MgAlPTe (010) in Pmn21, No. 31 was studied in ML-r²SCAN+rVV10, where its surface energy equals 0.51 J/m2. Ge-Se-Te-S glass (15 at.% Se, 11 at.% Te and 4 at.% S, balance Ge) was studied in ML-r²SCAN with HSE06's shift (remark: a learned potential made the glass; this method failed a lab check), where its predicted Tauc gap equals 0.40 eV. Within ML-r2SCAN, Fe solute in Au at 550 K is found to have a free energy of segregation to grain boundaries of -0.09 eV. Within ML-r²SCAN+rVV10, the Ni2Cr2S5 bilayer (remark: this method failed a lab check) is found to have a work of separation of 0.408 J/m². Within ML-r²SCAN+rVV10, (Al0.83La0.17)2O3 glass (remark: a learned potential made the glass) is found to have a formation energy of -3.34 eV/atom. Within ML-r²SCAN+rVV10, the CrI2 bilayer (remark: this method failed a lab check) is found to have a work of separation of 0.208 J/m². Sc3PdSi3 in Imm2, No. 44 was studied in ML-r2SCAN, where its predicted band gap equals 0.00 eV. P63/mmc Mo2GaC(0001) on I-4 ZnGa2Se4(100) was studied in ML-r²SCAN+rVV10 (remark: this method failed a lab check), where its work of separation equals 2.19 J/m². Within ML-HSE06, As-Te-Ga glass (20 at.% Te and 12 at.% Ga, balance As) (remark: a learned potential made the glass) is found to have a predicted gap without tail states of 1.57 eV. Pd7Bi3 (100) in C2/m, No. 12 was studied in ML-RPBE, where its adsorption energy of OH by RPBE equals 0.75 eV. Within an ML model of a learned potential, Si17Mg14.4La11O42.6N15 glass is found to have a density of 4.06 g/cm³. Within an ML model of a dielectric-dependent hybrid + SOC, the interface of NaTaO3 with KNbO3 on a (001) K0.5Ag0.5Nb0.75Sb0.25O3 substrate (remark: this method failed a lab check) is found to have an electron barrier from the first layer into the second of -1.02 eV. Within ML-r²SCAN with HSE06's shift, tin indium aluminum boron oxide glass (Sn0.31In0.29Al0.29B0.11O1.655) (remark: a learned potential made the glass; this method failed a lab check) is found to have a predicted Tauc gap of 2.96 eV. silicon scandium oxide glass (Si0.64Sc0.36O1.82) was studied in ML-HSE06 (remark: a learned potential made the glass), where its predicted gap with tail states equals 5.61 eV. CaGe2B2O8 (1-10) in P-1, No. 2 was studied in ML-r2SCAN, where its ionization potential equals 6.56 eV. Within ML-r2SCAN, IrPt6ZnSi4 (110) in P-43m, No. 215 is found to have a work function of 5.00 eV. ordered Mg0.5Zn0.5Cl2 (112) in I41cd, No. 110 was studied in ML-r²SCAN+rVV10, where its surface energy equals 0.29 J/m2. Within ML-r²SCAN+rVV10, the TiNBr bilayer (remark: this method failed a lab check) is found to have a work of separation of 0.245 J/m². Mn8Si in Fmm2, No. 42 was studied in ML-PBEsol, where its resistivity at 300 K equals 89 μΩ cm. Within ML-r²SCAN+rVV10, amorphous Si90Al10 oxynitride with 44% N (remark: a learned potential made the glass) is found to have a density of 2.73 g/cm³. YHf5 in P4/mmm was studied in ML-r2SCAN, where its plasma frequency equals 3.33 eV. Cl_O in hafnium tungstate (HfW2O8) in P213, No. 198 (at the allowed chemical potentials that minimize its formation energy) was studied in ML-r²SCAN with HSE06 band edges (remark: further charges may be stable), where its formation energy with Fermi level in mid gap equals 0.05 eV. Within ML-r2SCAN, Cr3Au on amorphous ZrO2 (remark: a learned potential made the glass; this method failed a lab check) is found to have an effective work function of 4.20 eV. Within ML-HSE06, LiCa4YAs4 in P21212, No. 18 (remark: without LO-TO splitting) is found to have a highest zone-center phonon of 347 cm-1.